{"formula": "Pb5Zr2Ti3O15", "sg": "Pmm2", "case": "C on Pb's site", "xc": "an ML model of the study of a defect (r2SCAN, against HSE06's band edges, with one trapped carrier's self-interaction removed)", "remark": "further charges may be stable", "E_f(defect) at E_F = (E_V + E_C)/2 for the most favorable chemical potentials [eV]": 2.46}
{"formula": "B2O3(01−11) (trigonal boria type)–Ru(0001) interface", "xc": "ML-r2SCAN+rVV10", "remark": "this method failed a lab check", "work of separation [J m⁻²]": 0.62}